Predictions of a model fitted to DFT for real and hypothetical materials.

Q: What does ML-HSE give for Na4P2Se6 (Cmce)?
A: The high-frequency relative permittivity is 4.68.

Q: What does ML-r²SCAN give for the (301) surface plane of Cd2FeAgS4 (P21/m)?
A: The surface energy γ is 0.40 J m⁻².

Q: What does ML-r2SCAN+rVV10 give for F-43m NiMnSb(111) on 6H SiC(10-10) (remark: this method failed a lab check)?
A: The ideal work of separation (W_sep) is 3.47 J m⁻².

Task: estimate the ML-r²SCAN result for YSc2AlS6 (R3).
Answer: bulk modulus 86 GPa

Q: What does ML-HSE give for a Se substitutional on P in K3BP2 (P21/c) (remark: further charges may be stable)?
A: The E(0/1+) - E_VBM is 1.80 eV.

Task: estimate the ML model of the study of a defect (r2SCAN+rVV10, against HSE06's band edges, with one trapped carrier's self-interaction removed) result for B on C's site in PtCOI2 (C2/c) (remark: further charges may be stable).
Answer: defect formation energy at mid-gap under the most favorable growth conditions 2.48 eV

Q: What does ML-GGA-PBEsol give for Pa8Cd4SiB (Fd-3m)?
A: The shear modulus is 36.8 GPa.

Q: What does ML-r2SCAN+rVV10 give for melt-quenched amorphous Ga26Ge4Te48Se22 (remark: a learned potential made the glass)?
A: The modulus of elasticity in tension is 24.5 GPa.

Task: estimate the ML-r2SCAN+U result for Tl2KLaCl6 (P21/c).
Answer: estimated E_gap 4.64 eV

Task: estimate the ML-r²SCAN result for crystalline W3YN4 on amorphous ZrO2 (remark: a learned potential made the glass; this method failed a lab check).
Answer: effective metal work function 3.80 eV

Task: estimate the ML-r²SCAN result for the (111) surface plane of Y2Co3 (Cmce).
Answer: E_vac − E_F 2.96 eV

Task: estimate the ML-r2SCAN+D3 result for melt-quenched amorphous Ga40Sb14Te46 (remark: a learned potential made the glass).
Answer: estimated band gap excluding tail states 1.30 eV

Task: estimate the ML-r2SCAN+rVV10 result for C28H22Cl4N2Pt (P-1).
Answer: estimated E_gap 1.95 eV

Task: estimate the ML-r2SCAN+rVV10 result for Cs4Sn2Ge6S17 (P1).
Answer: heat of formation -0.75 eV per atom

Task: estimate the ML-HSE06 with spin–orbit coupling result for InP/In0.5Al0.5As on GaAs(001) (remark: this method failed a lab check).
Answer: valence band lineup (first layer measured from the second layer) -0.20 eV

Task: estimate the ML-r2SCAN+rVV10 result for CrMnAs (P4/nmm).
Answer: shear modulus 40.2 GPa

Q: What does ML-GGA-PBEsol give for Zr6ScSi2 (P-62m)?
A: The intrinsic resistivity at 300 K is 82 micro-ohm cm.

Q: What does ML-r²SCAN give for Nd2BeO3 (Immm)?
A: The heat of formation is -2.96 eV per atom.

Task: estimate the ML-r²SCAN result for the (10-11) surface plane of CuNiAg5Hg4Ir2 (P-3m1).
Answer: E_vac − E_F 4.40 eV

Q: What does ML-r²SCAN give for NbPd4Al5 (P4/mmm)?
A: The heat of formation is -0.78 eV per atom.

Q: What does ML-r2SCAN+rVV10 give for cubic ScPt(111)/rhombohedral GaF3(11-20) (remark: this method failed a lab check)?
A: The ideal work of separation (W_sep) is 2.35 J m⁻².

Q: What does ML-r²SCAN give for Pt3Ca (Pm-3m)?
A: The bulk modulus is 162 GPa.

Task: estimate the ML-r2SCAN on a learned potential's paths result for Cu hopping between interstitial positions in CaAlCuTe2S (Cmcm) (ion charge: 1, path: the easiest).
Answer: migration energy ΔE_m 0.12 eV

Q: What does ML-r2SCAN+rVV10 give for cubic RbCl(100)/orthorhombic YF3(101) (remark: this method failed a lab check)?
A: The ideal work of separation (W_sep) is 0.38 J m⁻².